Surrogate-model predictions

Crystal & System & Functional & Binding energy of the -2 complex [eV] \\
\hline
monoclinic HfO2 & complex of Mg substituting for Hf and a Mo atom occupying a Hf site & ML-HSE06 & 0.12 \\